Formula; Symmetry; Case; Theory; Result
film of Nb₃Pt on AlGaSb₂ (001); -; -; ML-r2SCAN; areal energy density of the interface 0.77 J/m2
Ag; P6₃/mmc, #194; dilute limit of Te doping; ML-r2SCAN; ΔH_sol (elemental solute reference) 0.21 eV